Estimates, from a fitted model

For each compound: ML-estimated elastic constant c33 [gigapascals]; ML-estimated enthalpy of formation [eV atom⁻¹]
InSbS4 (space group I-4) 36 -0.39
Mg0.056Hf0.056Al0.8702Ga0.0178N 330 -1.61
Mg0.6La0.4 60 -0.15
Cu3PbF8 100 -1.98
N1.9C0.1 8 0.45
Ta8Co 310 -0.06
Li3O 80 -1.52
ScGa0.9Al0.1Bi2O6 (space group R-3) 180 -2.13